Machine-learning estimates, not calculations

Task: estimate the ML-HSE06 result for a B_Si substitution next to an O atom occupying a Si site in diamond cubic Si.
Answer: reaction energy gain for B_Si(-1) + O_Si(+2) → B_Si–O_Si(+1) 1.22 eV

Q: What does ML-estimated HSE06 give for a Ge_B substitution paired with substitutional Mg on the B sublattice in h-BN (space group P63/mmc) (remark: shallow levels aren't counted)?
A: The transition level above valence band (-1/-2) is 4.15 eV.